Crystal & Functional & Shortest distance across [Å] \\
\hline
Fd-3m SrPd2(111) on Pnma LaYO3(100) & ML-r2SCAN+rVV10 & 2.2 \\
CuAl$_{2}$ (101) on V$_{2}$AlC (0001) & ML-r2SCAN+rVV10 & 2.5 \\
PbTi$_{3}$O$_{7}$ (101) on Ge (110) & ML-r2SCAN+rVV10 & 1.8 \\
Sr$_{3}$Sn$_{2}$O$_{7}$ (100) on Ag$_{2}$ZnSnS$_{4}$ (001) & ML-r2SCAN+rVV10 & 2.2 \\
PtCoO$_{2}$ (0001) on La$_{2}$O$_{2}$Te (103) & ML-r2SCAN+rVV10 & 2.0 \\
Al (110) on hexagonal MoTe$_{2}$ (0001), lattice match 2 & ML-r2SCAN+rVV10 & 2.9 \\
trigonal Si$_{3}$N$_{4}$ (10-10) on CuGaS$_{2}$ (110) & ML-r2SCAN+rVV10 & 1.9 \\
C2/m Gd3BiO3(20-1) on Pnma BeAl2O4(100) & ML-r2SCAN+rVV10 & 1.8 \\
CuS$_{2}$ (110) on YCuO$_{2}$ (10-10) & ML-r2SCAN+rVV10 & 2.2 \\
Pb$_{2}$O$_{3}$ (100) on AsS$_{2}$ (100) & ML-r2SCAN+rVV10 & 2.0 \\
I4/mmm TiAl3(001) on F-43m GaSb(110) & ML-r2SCAN+rVV10 & 2.6 \\
trigonal La$_{2}$O$_{3}$ (0001) on Cr$_{5}$B$_{3}$ (001) & ML-r2SCAN+rVV10 & 1.9 \\